Estimates, from a fitted model

Columns: ML-estimated elastic constant C11 [GPa]; ML-estimated bulk modulus [GPa]; ML-estimated average atomic volume [Å³]; ML-estimated indentation hardness [HV]
Ce0.86Y0.14 | 28 21 33.7 32.7
RuS1.773O0.197 | 380 190 14.47 1761
Al0.7AsSc0.3 | 110 66 22.3 470
cubic CoNb (#229) | 260 210 14.35 774
Fe0.69Ni0.31 | 140 120 12.05 202
W3Sb7 | 190 120 22.0 430
CuMg0.41Nb0.59O3 | 200 110 11.13 850
rhombohedral GaInF6 (#148) | 57 23 13.15 310
CaZnC2O6 | 210 100 10.60 421
CrFeRh | 250 190 12.99 332
IrRb3Cl7 | 21 14 28.8 103
Ga0.99Mg0.01CO3 | 270 120 9.77 674
CrNiO2 | 260 170 10.23 924
Zn5ScEr | 140 80 17.87 347
Tc0.9Mn0.1 | 420 280 14.18 591
Cu2.7492Pt0.2Al0.9088Be0.142 | 180 140 12.42 671
Ta0.92Mo0.08 | 290 200 17.91 284
Mo0.06V0.94 | 240 170 13.87 346
ScAsS4 | 59 27 23.0 213
NiCuV | 240 170 11.95 324
cubic ErKCs2F6 (#225) | 64 33 20.6 122
GaSiIr2 | 350 240 13.64 944
TeC | 55 26 22.6 305
Mn2CoO4 | 250 170 10.64 814